Task: estimate the ML-r²SCAN+rVV10 result for BaMoO4(001) [I4_1/a]/Na2S5(011) [Pnma] (remark: this method failed a lab check).
Answer: interface separation energy 0.37 J/m²

Q: What does ML-r²SCAN+rVV10 give for AuSn4(001) [Ccce]/W(110) [Im-3m] (remark: this method failed a lab check)?
A: The interface separation energy is 2.89 J/m².

Task: estimate the ML-r²SCAN+rVV10 result for RbAgO(110) [I4/mmm]/SnS(100) [Pnma] (remark: this method failed a lab check).
Answer: interface separation energy 0.42 J/m²

Task: estimate the ML-r²SCAN+rVV10 result for LaRu2(110) [Fd-3m]/ZrSiO4(110) [I4_1/amd] (remark: this method failed a lab check).
Answer: interface separation energy 1.51 J/m²

Q: What does ML-r²SCAN+rVV10 give for F-43m CuI(110) on P-421m AgYTe2(100), fit 2 (remark: this method failed a lab check)?
A: The interface separation energy is 0.35 J/m².

Q: What does ML-r²SCAN+rVV10 give for P63/mmc V2AlC(0001) on Fm-3m K2O(110) (remark: this method failed a lab check)?
A: The interface separation energy is 1.71 J/m².

Task: estimate the ML-r²SCAN+rVV10 result for W(110) [Im-3m]/Ta2O5(100) [C2/c] (remark: this method failed a lab check).
Answer: interface separation energy 2.10 J/m²

Task: estimate the ML-r²SCAN+rVV10 result for ThRh3(100) [Pm-3m]/C(100) [Fd-3m] (remark: this method failed a lab check).
Answer: interface separation energy 5.24 J/m²

Task: estimate the ML-r²SCAN+rVV10 result for CaMoO4(001) [I4_1/a]/Cu2BeGeSe4(001) [I-42m] (remark: this method failed a lab check).
Answer: interface separation energy 0.53 J/m²

Task: estimate the ML-r²SCAN+rVV10 result for Zr5Te6(10-11) [P-3m1]/Ca2Si(100) [Pnma] (remark: this method failed a lab check).
Answer: interface separation energy 0.95 J/m²

Q: What does ML-r²SCAN+rVV10 give for CdSe(100) [F-43m]/AgCl(110) [Fm-3m] (remark: this method failed a lab check)?
A: The interface separation energy is 0.75 J/m².

Task: estimate the ML-r²SCAN+rVV10 result for F-43m BN(110) on Fd-3m Mg2GeO4(110) (remark: this method failed a lab check).
Answer: interface separation energy 1.73 J/m²

Task: estimate the ML-r²SCAN+rVV10 result for AuSn(0001) [P6_3/mmc]/As2SO6(001) [P2_12_12] (remark: this method failed a lab check).
Answer: interface separation energy 0.28 J/m²

Task: estimate the ML-r²SCAN+rVV10 result for Mo(110) [Im-3m]/MnPt(001) [P4/mmm] (remark: this method failed a lab check).
Answer: interface separation energy 4.74 J/m²

Q: What does ML-r²SCAN+rVV10 give for PtAl(110) [P2_13]/AgIn5Se8(001) [P-42m] (remark: this method failed a lab check)?
A: The interface separation energy is 1.03 J/m².

Q: What does ML-r²SCAN+rVV10 give for RuAl(110) [Pm-3m]/WP2(010) [Cmc2_1] (remark: this method failed a lab check)?
A: The interface separation energy is 3.03 J/m².

Task: estimate the ML-r²SCAN+rVV10 result for AlSb(110) [F-43m]/Cr2O3(01-12) [R-3c], fit 2 (remark: this method failed a lab check).
Answer: interface separation energy 0.98 J/m²

Q: What does ML-r²SCAN+rVV10 give for La10Si8O3(10-10) [P6/mmm]/AlInP2(112) [P-4m2] [zincblende (110)] (remark: this method failed a lab check)?
A: The interface separation energy is 1.58 J/m².

Task: estimate the ML-r²SCAN+rVV10 result for AgCl(100) [Fm-3m]/HfO2(100) [P4_2/nmc], fit 2 (remark: this method failed a lab check).
Answer: interface separation energy 0.99 J/m²

Task: estimate the ML-r²SCAN+rVV10 result for GeS2(001) [P2_1/c]/BP(111)B [F-43m] (remark: this method failed a lab check).
Answer: interface separation energy 0.71 J/m²

Task: estimate the ML-r²SCAN+rVV10 result for MgTiO3(0001) [R-3]/Al2O3(01-12) [R-3c], fit 2 (remark: this method failed a lab check).
Answer: interface separation energy 1.58 J/m²

Q: What does ML-r²SCAN+rVV10 give for Fm-3m PtSn2(110) on P63/mmc Er(10-11) (remark: this method failed a lab check)?
A: The interface separation energy is 2.80 J/m².

Q: What does ML-r²SCAN+rVV10 give for Cmcm Pd3Te2(010) on P42/nmc ZrO2(001) (remark: this method failed a lab check)?
A: The interface separation energy is 0.66 J/m².

Q: What does ML-r²SCAN+rVV10 give for AgInO2(01-12) [R-3m]/LaN(100) [Fm-3m] (remark: this method failed a lab check)?
A: The interface separation energy is 1.23 J/m².